Machine-learning estimates, not calculations

| Compound | Functional | Remark | Result |
|---|---|---|---|
| D03 LaMg<sub>3</sub>(110) on an orthorhombic CaTiO<sub>3</sub>(100) substrate | ML-predicted r2SCAN+rVV10 | this method failed a lab check: work of separation | interface separation energy 1.8 J m-2 |
| tetragonal MnO<sub>2</sub>(110) on a hexagonal CrSi<sub>2</sub>(10-10) substrate | ML-predicted r2SCAN+rVV10 | - | interface separation energy 2.9 J m-2 |
| Ca(001)–TaN-ended ε-Fe2N-type Ta<sub>2</sub>N(10−11) interface | ML-predicted r2SCAN+rVV10 | this method has passed no lab check, and failed one on pairs that react | work of interfacial separation per unit area 1.9 J m-2 |
| tetragonal CuAl<sub>2</sub>(211) on a fcc Pd(110) substrate | ML-predicted r2SCAN+rVV10 | - | interface separation energy 4.9 J m-2 |
| tetragonal CoGa<sub>3</sub>(100) on a cubic HoTe(100) substrate | ML-predicted r2SCAN+rVV10 | - | interface separation energy 1.7 J m-2 |
| Mg(0001)–rock salt-type KCl(001) interface | ML-predicted r2SCAN+rVV10 | this method failed a lab check: a work of adhesion's change between two substrates | work of interfacial separation per unit area 0.2 J m-2 |
| rhombohedral Sb(0001) on a wurtz-kesterite Ag<sub>2</sub>ZnSiS<sub>4</sub>(010) substrate | ML-predicted r2SCAN+rVV10 | this method failed a lab check: work of separation | interface separation energy 0.3 J m-2 |
| monoclinic HfO<sub>2</sub>(111) on an emplectite BiCuS<sub>2</sub>(001) substrate | ML-predicted r2SCAN+rVV10 | - | interface separation energy 0.7 J m-2 |
| MoSi2-type OsAl<sub>2</sub>(001) on a trigonal GaPO<sub>4</sub>(0001) substrate | ML-predicted r2SCAN+rVV10 | - | interface separation energy 2.6 J m-2 |
| B2 HoRh(110) on a hexagonal NbN(10-11) substrate | ML-predicted r2SCAN+rVV10 | - | interface separation energy 3.3 J m-2 |
| tetragonal Nb<sub>4</sub>O<sub>5</sub>(100) on a cubic ZrRu(110) substrate | ML-predicted r2SCAN+rVV10 | - | interface separation energy 4.1 J m-2 |
| I4/mmm TiAl3(001) on Fm-3m NaBr(100) | ML-predicted r2SCAN+rVV10 | this method failed a lab check: work of separation | interface separation energy 0.4 J m-2 |